# A fitted model's guesses for possibly hypothetical materials

At the ML-DFT (PBEsol) level, the HfGaN (110) surface [P4/nmm] shows a work function of 3.39 eV. According to ML-r2SCAN meta-GGA, the LaCo5Zn7 (100) surface [Imm2] has a work function of 3.91 eV.